Estimates for ideal, clean interfaces

* Ta(110) [Im-3m]/PbS(111) [Fm-3m] stack: estimated r2SCAN+rVV10 (remark: this method failed a lab check: work of separation) work of separation 1.61 J/m²
* Cu6Sn5(100) [C2/c]/Pd3B(110) [Pnma] stack: estimated r2SCAN+rVV10 work of separation 2.6 J/m²
* Gd3BiO3(001) [C2/m]/Cs2S3(110) [Cmc2_1] stack: estimated r2SCAN+rVV10 work of separation 0.72 J/m²
* BaZrN2(001) [P4/nmm]/SrHfO3(010) [Pnma] stack: estimated r2SCAN+rVV10 work of separation 2.72 J/m²
* Cu2ZnGeTe4(100) [I-4]/CdS(110) [F-43m] stack: estimated r2SCAN+rVV10 work of separation 0.46 J/m²
* BaAgP(10-12) [P6_3/mmc]/PbCl2(001) [Pnma] stack: estimated r2SCAN+rVV10 work of separation 0.72 J/m²
* Pm-3m RuAl(111) on C2/m TaSb2(10-1): estimated r2SCAN+rVV10 work of separation 3.43 J/m²
* PdHg(111) [P4/mmm]/HfS2(0001) [P-3m1] stack: estimated r2SCAN+rVV10 (remark: this method failed a lab check: work of separation) work of separation 0.83 J/m²